Output of a DFT surrogate (not simulated directly).

According to ML-r2SCAN+rVV10, orthorhombic CaB2O4(001) on top of CuYS2(110) [I-42d] (remark: this method failed a lab check) has an ideal work of separation of 0.64 J m-2. According to ML-DFT (r2SCAN), ZrNi2Si2 on Si(110) has an interfacial energy per unit area (γ_int) of 1.25 J m-2. According to ML-r2SCAN with HSE06 band edges, the F self-interstitial (F_i) in orthorhombic FeF3 (Pnma, No. 62) (remark: further charges may be stable) has a (0/1+) level relative to the valence band maximum of 1.46 eV. According to ML-DFT (r2SCAN), rhombohedral CsIn(MoO4)2 (R-3, No. 148) has a valence-band hole effective mass of 9.9 m0. At the ML-HSE06 + SOC level, the Hg0.5625Zn0.4375S0.9375Se0.0625/HgMgS (25% Hg) heterojunction on GaAs(001) (remark: this method failed a lab check) shows a VBM of Hg0.5625Zn0.4375S0.9375Se0.0625 relative to Hg0.25Mg0.75S of 0.72 eV. According to ML-DFT (r2SCAN), orthorhombic NbSeF2 (Immm, No. 71) has a G-modulus of 27.6 GPa. At the ML-r2SCAN+rVV10 with HSE06 band edges level, the orthorhombic CaAg(001)/cubic C(110) interface (remark: this method failed a lab check) shows a Schottky barrier Φn of 4.15 eV. At the ML-r2SCAN+D3 level, glassy Mg12Se68Te20 (remark: a learned potential made the glass) shows a formation energy of -0.12 eV per atom. According to ML-r2SCAN+rVV10, tetragonal Ag3Pb3Bi4 (I4/m, No. 87) has an estimated bandgap of 0.00 eV. According to ML-r2SCAN+rVV10, cubic TaN(100) on top of orthorhombic Ag2GeS3(010) (remark: this method failed a lab check) has an ideal work of separation of 1.63 J m-2. At the ML-DFT (r2SCAN) level, cubic ZnNb2P4 (Fd-3m, No. 227) shows a G-modulus of 59 GPa. At the ML-r2SCAN+rVV10 with HSE06 band edges level, hexagonal LiNbO2(0001) grown on hexagonal GaN(0001)A shows a VBM of LiNbO2 relative to GaN of 2.15 eV. According to ML-r2SCAN+rVV10, the TiC(100)/monolayer MoS2 junction has an unrelaxed W_sep of 0.47 J m-2. According to ML-hybrid DFT (HSE06), orthorhombic SrIn2O4 (Ama2, No. 40) has a formation enthalpy of -1.93 eV per atom. According to ML-DFT (r2SCAN), Zn4MgS5 (P-1) has an isotope-pure κph at T = 300 K, averaged over directions (BTE, r2SCAN) of 15.1 W m-1 K-1. According to ML-r2SCAN with hybrid band edges, Si covered by amorphous Hf0.7Nd0.3O1.85 (remark: a learned potential made the glass; this method failed a lab check; 4f levels left out) has a CBO (Hf0.7Nd0.3O1.85 relative to Si) of 1.66 eV.